{"formula": "InICl2", "sg": "P-1", "xc": "ML-r2SCAN and r2SCAN+rVV10", "electronic permittivity": 3.74}
{"formula": "Zn2BO3Cl", "sg": "R-3c", "xc": "ML-HSE06", "electronic permittivity": 2.67}
{"formula": "PtSe2", "sg": "R-3m", "xc": "ML-HSE06", "electronic permittivity": 13.1}
{"formula": "ZrSrOF4", "sg": "Pbcn", "xc": "ML-HSE06", "electronic permittivity": 2.56}
{"formula": "GdTa3O9", "sg": "P21/m", "xc": "ML-r2SCAN", "electronic permittivity by r2SCAN": 4.89}
{"formula": "ZrAgNaO3", "sg": "Cmcm", "xc": "ML-r2SCAN", "electronic permittivity by r2SCAN": 4.30}
{"formula": "CuDyPbSe3", "sg": "Pnma", "xc": "ML-r2SCAN and r2SCAN+rVV10", "electronic permittivity": 9.8}
{"formula": "Ag2SrSiSeTe3", "sg": "P1", "xc": "ML-r2SCAN", "electronic permittivity": 8.3}
{"formula": "SnBe4CaO7", "sg": "P63mc", "xc": "ML-r2SCAN", "electronic permittivity": 3.30}
{"formula": "Ba2PdThO6", "sg": "Fm-3m", "xc": "ML-HSE06", "electronic permittivity": 5.08}
{"formula": "Zn6Al2AsPO14", "sg": "I41/acd", "xc": "ML-r2SCAN", "electronic permittivity by r2SCAN": 3.61}
{"formula": "Be2AuBS4", "sg": "Pmn21", "xc": "ML-PBEsol", "electronic permittivity": 7.28}